ML-HSE predicts that amorphous germanium-antimony-tellurium (46 at.% Ge, 8 at.% Sb and 46 at.% Te) (remark: a learned potential made the glass) has a predicted band gap excluding tail states of 1.21 eV. ML-r2SCAN+rVV10 predicts that the (001) surface of Ti4MoCu (P4/mmm) has a surface energy of 1.91 J m⁻².